Crystal, Space group, Case, Functional, Remark, Result
Cu(Tl) alloy at 750 K, -, -, ML-r²SCAN, -, free energy of solute segregation to grain boundaries -0.7 eV
Pb3GeTe3, P21/c, (010) surface, ML-r2SCAN+rVV10, -, IP 4.4 eV
B2BaZnTi2O9, P2_1/c, -, ML-HSE06, -, low-frequency dielectric constant 16
Hg6Na2Te, C2/c, -, ML-r2SCAN+rVV10, -, estimated band gap 0.0 eV
BaCrWO6, P-31c, -, ML-r²SCAN, without LO-TO splitting, ω_max(Γ) 785 cm-1
InAs/In0.625Al0.1875Ga0.1875As heterojunction grown on GaAs(001), -, -, ML-HSE06 + spin-orbit coupling, this method failed a lab check, valence-band edge of the first layer above that of the second layer 0.2 eV
amorphous H12N27Si61 (2.321 g/cc), -, -, ML-r²SCAN, a learned potential made the glass, static relative permittivity ε_r 12
amorphous Mg50Ti47Ta3 oxide, -, -, an ML model of a learned potential, -, density (d) 4.1 g/cm³
ScNiGe(101) surface, Pnma, -, ML-RPBE, -, RPBE adsorption energy of N -0.7 eV
Cr (110)/BeO (11−20) (wurtzite type) stack, -, -, ML-r2SCAN+rVV10 with HSE06 band edges, -, E_c − E_F at the interface 4.8 eV
Y4Cd3Cu2F22, Pna2_1, -, ML-r²SCAN, -, average electron effective mass 31 mₑ
monolayer BiOI on ZrC(100), -, -, ML-r2SCAN+rVV10, -, energy per unit area to separate the interface into unrelaxed slabs 0.4 J m-2
I-42d CuGaTe2(110) on R-3m NaErS2(10-14), -, -, ML-r2SCAN+rVV10 with HSE06 band edges, 4f levels left out, valence-band edge of the film above that of the substrate 1.8 eV
"a-SiO2/(Ga,Sr)O_x/a-HfO2 (Ga:Sr = 75:25 in the interlayer)", -, -, ML-r²SCAN, a learned potential made the glass; this method failed a lab check; the HfO2 is largely crystalline, threshold voltage shift -0.32 V
Pd4NbBi4(110) surface, I4/m, -, an ML model of the study of adsorption in HSE06+D4 (starting from r2SCAN's structures), -, ΔE_H* (HSE06+D4) 0.0 eV
PbZrS3, R3c, -, ML-r²SCAN, without LO-TO splitting, ω_max(Γ) 358 cm-1
amorphous Ti52Ba30Nb18 oxide, -, -, ML-r2SCAN+rVV10, a learned potential made the glass, energy of formation from the elements -3.3 eV atom⁻¹
Li4Al3Sn3O12I, P-43n, "neutral missing oxygen atom, μ_O at the O-rich limit", ML-r²SCAN, -, ΔE_f 3.8 eV
Ti3V2Pt4O16, P-62c, -, ML-HSE06, -, estimated band gap 1.0 eV
amorphous Fe41W31Bi17P11 oxide, -, -, ML-r2SCAN with HSE06's shift, a learned potential made the glass; this method failed a lab check, estimated optical gap E_opt from Tauc extrapolation 4.0 eV
NiAl on top of 4H-SiC (0001), -, -, ML-r2SCAN with HSE06 band edges, this method failed a lab check, E_c − E_F at the interface 1.3 eV
AgS2, Cc, -, ML-r²SCAN, -, bulk modulus B 42 GPa
PtTe2 contact to ZrSe3 monolayer, -, -, ML-r2SCAN+rVV10 with HSE06 band edges, this method failed a lab check, E_c − E_F at the interface 0.4 eV
Ta3B2(110) surface, P4/mbm, -, ML-r²SCAN, -, vacuum work function 4.3 eV